crystal; functional; GB segregation free energy [eV]
Cd impurity in W at T = 650 K; ML-r2SCAN; -1.44
Re impurity in Cu at T = 450 K; ML-r2SCAN; -0.27